Take the ML-estimated formation enthalpy per atom of Al1 K3 O3 to be -2.33 eV/atom.
Take the ML-estimated band gap of In0.8Ga0.2AlSb2 to be 0.83 eV.